# Output of a DFT surrogate for materials that may not exist (not calculations)

[ML-r2SCAN+rVV10] Nb(AsH6)H4 (space group P-1, No. 2): C13 = 8 GPa
[ML-r2SCAN] Pu3Ga9Pd4Pb3 (space group C2/m, No. 12): C13 = 53 GPa
[ML-r2SCAN] Zr2SnO5 (space group Cmcm, No. 63): C13 = 83 GPa
[ML-r2SCAN] La3TeO6Cl3 (space group C2/m, No. 12): C13 = 45 GPa
[ML-r2SCAN] Rh4Sn3As (space group R3, No. 146): C13 = 117 GPa
[ML-r2SCAN] Ga2Fe2Si2C (space group C2/m, No. 12): C13 = 60 GPa
[ML-r2SCAN] Sc3TiAl2Cu6 (space group P-3m1, No. 164): C13 = 67 GPa
[ML-r2SCAN] SrPt3Si2 (space group P6/mmm): C13 = 123 GPa